Machine-learning estimates, not calculations

Within estimated r2SCAN+rVV10, cubic NiMnSb (110) covered by hexagonal Ti (10-11) is found to have a W_sep of 3.6 J/m².

rhombohedral MoS2 (0001) covered by monoclinic CaGa4O7 (100) was studied in estimated r2SCAN+rVV10, where its W_sep equals 0.5 J/m².

cubic Ti3AlC (100) covered by cubic Cu (100) was studied in estimated r2SCAN+rVV10, where its W_sep equals 3 J/m².

Within estimated r2SCAN+rVV10, cubic Ac (111) covered by orthorhombic YGe3 (010) is found to have a W_sep of 2.4 J/m².

Within estimated r2SCAN+rVV10, ZnO (11−20) (wurtzite structure) covered by CuAu (101) (remark: this method failed a lab check: a work of adhesion's change between two substrates) is found to have a W_sep of 1.2 J/m².

Within estimated r2SCAN+rVV10, I4/m Nb5Se4(110) on Fm-3m Ca(111) is found to have a W_sep of 1.4 J/m².

Ca-terminated CaTiO3 (010) (orthorhombic perovskite structure) covered by Cu (111) was studied in estimated r2SCAN+rVV10 (remark: this method failed a lab check: a work of adhesion's change between two substrates), where its W_sep equals 0.9 J/m².

Within estimated r2SCAN+rVV10, orthorhombic LaGaO3 (100) covered by tetragonal Zr3Si (110) (remark: this method failed a lab check: work of separation) is found to have a W_sep of 3.4 J/m².

Within estimated r2SCAN+rVV10, hexagonal YCu5 (0001) covered by hexagonal Mg (0001) is found to have a W_sep of 2.2 J/m².

tetragonal CuInS2 (101) covered by tetragonal Ti5Se4 (100) was studied in estimated r2SCAN+rVV10 (remark: this method failed a lab check: work of separation), where its W_sep equals 0.6 J/m².

Within estimated r2SCAN+rVV10, cubic CoAl2O4 (111) covered by cubic Au (111) (remark: this method failed a lab check: work of separation) is found to have a W_sep of 0.9 J/m².

Within estimated r2SCAN+rVV10, I4/mmm KAgO(110) on R3m Sb2TeSe2(0001) is found to have a W_sep of 0.3 J/m².

Within estimated r2SCAN+rVV10, hexagonal YSi2 (10-11) covered by hexagonal YbSi2 (10-11) is found to have a W_sep of 1.8 J/m².

Within estimated r2SCAN+rVV10, cubic ThN (100) covered by cubic TmMg (100) is found to have a W_sep of 2.6 J/m².

Within estimated r2SCAN+rVV10, tetragonal AgInSe2 (110) covered by cubic Cr (110) (remark: this method failed a lab check: work of separation) is found to have a W_sep of 2.1 J/m².

VB (101) (CrB structure) covered by Au (001) was studied in estimated r2SCAN+rVV10 (remark: this method has passed no lab check, and failed one on pairs that react), where its W_sep equals 2.9 J/m².